Estimates from a network trained on simulations for known or invented materials

(010)-oriented Pd2HfGe surface in Cmcm, No. 63
functional: ML-RPBE
DFT-RPBE OH adsorption energy: -0.4 eV